Estimates, from a fitted model

Columns: ML-estimated ΔH_f [eV/atom]; ML-estimated nanoindentation hardness [GPa]; ML-estimated volume per atom [Å³]
Cu3PrSr2O7 = -2.11, 6.6, 12.80
Rh5Ni = 0.00, 1.15, 13.39
BaSO3 = -2.48, 2.35, 16.12
SnHg3Te2Cl4 = -0.66, 0.59, 29.7
FeSiAg2Se4 = -0.37, 1.96, 23.5
Na3SrGa4H17 = -0.19, 1.60, 13.32
AsP2 = -0.04, 3.90, 20.3
hexagonal AsPd (P6_3/mmc) = -0.41, 3.20, 16.78